- (10-10)-oriented hexagonal Rb2BeSnO4 surface [P6_3mc, No. 186]: ML-DFT (r2SCAN) ionization energy 3.76 eV
- trigonal Cd5O4S [P3m1, No. 156]: ML-r2SCAN+rVV10 hole mass 1.85 m_e